Learned estimates of DFT results for materials that may not exist

[ML-r²SCAN+rVV10 with HSE06 band edges] GdScO3(001) [Pnma] deposited on CdTe(110) [F-43m] (remark: 4f levels left out): band offset VBM(GdScO3) − VBM(CdTe) = -1.8 eV